Estimates, from a fitted model

For each compound: ML-estimated volume per atom [Å³]; ML-estimated Debye temperature [K]; ML-estimated room-temperature thermal conductivity [W/(m K)]; ML-estimated Young modulus [GPa]
Ge2As: 21.8 290 12 90
CsSc4HgBTe9: 30.9 160 0.68 36
CdAsHW2O9: 12.50 290 1.4 72
CaAgCO3F (P-6m2): 13.35 310 1.6 58
KTiBr3 (P-1): 29.5 150 0.8 22
KHf2AgF11: 15.40 230 1.4 42
Cd6P4PdO18: 12.68 370 2.6 100
Ca2PrRuS6: 21.2 310 1.1 80
Sr0.9Ca0.1TiO3 (Pm-3m): 11.88 530 7.3 270
SrFe3Ge2: 17.20 330 2.8 130
CuAl(CO3)(OH)2: 9.62 480 2.3 90
SrLiSF: 17.47 390 3.1 90
LiEr4AlS8: 21.0 290 1.2 80
Zr4Tl2S9: 24.6 230 1.4 56
AgHg2NO4: 15.44 150 1.0 30
CuHg2GaAu4: 17.51 130 30 55